# ML estimates for real and hypothetical materials

HfGe2–4H-SiC(0001) interface | ML-DFT-r2SCAN | interface energy: 1.51 J/m²
(001) tetragonal Na2CdSiS4 surface in I-42m | ML-r2SCAN+rVV10 | surface formation energy: 0.49 J/m²
rhombohedral Dy8ZrS6 in R-3m | ML-DFT-r2SCAN | bare plasma frequency ωpl: 2.43 eV
TaAsO4 in I-4, at 300 K | ML-DFT-r2SCAN | lattice thermal conductivity κl in the absence of isotopic disorder: 2.79 W/(m K)
V4AlC2As in P-6m2, (0001) surface | ML-DFT-r2SCAN | adsorption energy of CH3 calculated with the r²SCAN functional: -0.30 eV
CaO in Fm-3m, Tm on Ca's site | ML-DFT-HSE06 (remark: further charges may be stable; 4f levels left out) | charge-state transition level (+1/0) referenced to the VBM: 5.42 eV
amorphous Cr60B40 oxide | ML-r2SCAN+rVV10 (remark: a learned potential made the glass) | density (d): 3.48 g cm⁻³
CsRbLi2Ce2Cl12 in P-1 | ML-r2SCAN+rVV10 | effective hole mass: 10.1 m_0
tetragonal Zn3CoSe4 in I-42m | ML-r2SCAN+rVV10 | shear modulus of elasticity: 28.4 GPa
tetragonal SnO2(110) covered by cubic ScSe(100) | ML-r2SCAN+rVV10 (remark: this method failed a lab check) | ideal work of separation: 2.09 J/m²
triclinic LiRb2CaAlS4 in P-1 | ML-DFT-HSE06 | predicted energy band gap: 4.28 eV
trigonal Mg4Ta2O9(0001) covered by orthorhombic ZnSb(001) | ML-r2SCAN+rVV10 with HSE06 band edges | valence band offset Ev(film) − Ev(substrate): 2.73 eV
monoclinic Li4NiFe3(PO4)4 in Pm, V_O⁰ defect, oxygen chemical potential at its upper limit | ML-r2SCAN+U | defect formation energy: 4.85 eV
a-Te-Bi-Ga-O (cation ratio Te:Bi:Ga = 48:31:21) | ML-r2SCAN+rVV10 (remark: a learned potential made the glass) | density (d): 6.41 g cm⁻³
trigonal Y2ZnSi2 in P3_121 | ML-DFT-r2SCAN | predicted energy band gap: 0.00 eV
Sc5Si3–InAlP2(001) interface | ML-r2SCAN with HSE06 band edges (remark: this method failed a lab check) | n-type barrier height: 0.88 eV